Learned estimates of DFT results for materials that may not exist (not calculations)

ML-r2SCAN meta-GGA run on AuPd2ZnYCa [Cm, No. 8] finished: interband ε2 at 0.5 eV = 75
ML-r2SCAN meta-GGA run on Ir10Sn5Ti2Th3 [C2/m, No. 12] finished: interband ε2 at 0.5 eV = 51
ML-r2SCAN meta-GGA run on In4PdMg3 [P4/mmm, No. 123] finished: interband ε2 at 0.5 eV = 112
ML-r2SCAN meta-GGA run on Zn15Sc [P-6m2, No. 187] finished: interband ε2 at 0.5 eV = 126
ML-r2SCAN meta-GGA run on SrZrPd6 [P4/mmm] finished: interband ε2 at 0.5 eV = 13.0
ML-r2SCAN meta-GGA run on In3Cu4 [P6/mmm, No. 191] finished: interband ε2 at 0.5 eV = 72
ML-r2SCAN meta-GGA run on SrLaY2 [I-42m] finished: interband ε2 at 0.5 eV = 56
ML-r2SCAN meta-GGA run on TaNb3Ir5Ga [P2/m] finished: interband ε2 at 0.5 eV = 69
ML-r2SCAN meta-GGA run on Rh3TbSi2 [P6/mmm, No. 191] finished: interband ε2 at 0.5 eV = 29.9
ML-r2SCAN meta-GGA run on Zr3Cu4Ge2 [C2/m] finished: interband ε2 at 0.5 eV = 47
ML-r²SCAN+rVV10 run on Ba2CaRh2Sb4 [C2/m] finished: interband ε2 at 0.5 eV = 32.7
ML-r2SCAN meta-GGA run on NbPdCuTi [P4mm] finished: interband ε2 at 0.5 eV = 34.3
ML-r2SCAN meta-GGA run on CaNiZrGe2 [I-4m2] finished: interband ε2 at 0.5 eV = 31.1
ML-r2SCAN meta-GGA run on In2VNb3 [I4mm, No. 107] finished: interband ε2 at 0.5 eV = 44.2
ML-r2SCAN meta-GGA run on Cu3ScCa2Si2Sb2 [I4/mmm, No. 139] finished: interband ε2 at 0.5 eV = 22.3
ML-r2SCAN meta-GGA run on LaCo4Si3NiRh [P63/mmc, No. 194] finished: interband ε2 at 0.5 eV = 59
ML-r2SCAN meta-GGA run on CoZn6Y2N4 [P4/mmm, No. 123] finished: interband ε2 at 0.5 eV = 10.5
ML-r2SCAN meta-GGA run on Ga8NiZr2 [P4/mmm, No. 123] finished: interband ε2 at 0.5 eV = 86
ML-r2SCAN meta-GGA run on AuRuY2C [P4/mmm, No. 123] finished: interband ε2 at 0.5 eV = 25.5
ML-r2SCAN meta-GGA run on MoYSb [I4/mmm, No. 139] finished: interband ε2 at 0.5 eV = 30.6
ML-r²SCAN+rVV10 run on MgLa2SrN [P4/mmm, No. 123] finished: interband ε2 at 0.5 eV = 36.9
ML-r²SCAN+rVV10 run on Te7N3 [R3m] finished: interband ε2 at 0.5 eV = 13.9
ML-r2SCAN meta-GGA run on TcCrV2AlBe9 [P4/mmm, No. 123] finished: interband ε2 at 0.5 eV = 47
ML-r2SCAN meta-GGA run on In2Mo2ScC2 [P63/mmc, No. 194] finished: interband ε2 at 0.5 eV = 40.8
ML-r2SCAN meta-GGA run on InCu3La4 [R-3m, No. 166] finished: interband ε2 at 0.5 eV = 58
ML-r2SCAN meta-GGA run on SnCdAu2La [P4/nmm, No. 129] finished: interband ε2 at 0.5 eV = 58
ML-r2SCAN meta-GGA run on Mn3Pa21Si16 [R3m, No. 160] finished: interband ε2 at 0.5 eV = 74
ML-r2SCAN meta-GGA run on MgMnGa3Sn [Cm] finished: interband ε2 at 0.5 eV = 98
ML-r2SCAN meta-GGA run on TiLaN3 [Cmcm, No. 63] finished: interband ε2 at 0.5 eV = 7.6
ML-r2SCAN meta-GGA run on TaBe12 [I4/mmm] finished: interband ε2 at 0.5 eV = 41.2
ML-r2SCAN meta-GGA run on Bi2Pt5Se2 [C2/m, No. 12] finished: interband ε2 at 0.5 eV = 65
ML-r2SCAN meta-GGA run on Ga2InRhSc4 [R-3m, No. 166] finished: interband ε2 at 0.5 eV = 59